Nominal ML-estimated band gap of Sr2Cr0.94Fe0.06O4: 0.85 eV